Task: estimate the ML-r²SCAN result for a Mo/InP(001) Schottky junction.
Answer: interfacial energy σ 0.66 J/m²

Q: What does ML-r²SCAN give for a ScAg/ZnS(001) Schottky junction?
A: The interfacial energy σ is -1.50 J/m².

Q: What does ML-r²SCAN give for a TiRe/ZnTe(001) Schottky junction?
A: The interfacial energy σ is 0.67 J/m².

Task: estimate the ML-r²SCAN result for an Y5Si3/GaP(001) Schottky junction.
Answer: interfacial energy σ -0.86 J/m²

Q: What does ML-r²SCAN give for Zr2Rh on AlGaAs2(001)?
A: The interfacial energy σ is -0.17 J/m².

Q: What does ML-r²SCAN give for a Pd2Si/AlGaN2(000-1) Schottky junction?
A: The interfacial energy σ is 2.16 J/m².

Task: estimate the ML-r²SCAN result for a CuAl2/c-BN(001) Schottky junction.
Answer: interfacial energy σ 2.46 J/m²

Task: estimate the ML-r²SCAN result for a TiSi/3C-SiC(110) Schottky junction.
Answer: interfacial energy σ 2.48 J/m²

Task: estimate the ML-r²SCAN result for MgLa on Ge(001).
Answer: interfacial energy σ -1.79 J/m²

Task: estimate the ML-r²SCAN result for a Pt3Sn/GaAs(110) Schottky junction.
Answer: interfacial energy σ 0.29 J/m²

Task: estimate the ML-r²SCAN result for a HfAl3/β-Ga2O3(010) Schottky junction.
Answer: interfacial energy σ -1.08 J/m²

Task: estimate the ML-r²SCAN result for a Nb3In/AlGaN2(10-10) Schottky junction.
Answer: interfacial energy σ 1.10 J/m²